Crystal, Symmetry, System, Method, Remark, Transition level above valence band (+1/0) [eV]
rhombohedral Na3Sn2ClF6, R-3c, Sb at the Sn position, ML-r2SCAN with HSE06 band edges, further charges may be stable, 3.01
La2Cu2O2TeS, P4mm, W on Cu's site, ML-HSE06, further charges may be stable, 1.13
wurtzite-stannite Ag2ZnSiS4, -, Al at the Si position, ML-HSE06, further charges may be stable, 0.01
PbUO4, Pbcm, Cl on O's site, ML-HSE06, further charges may be stable, 1.47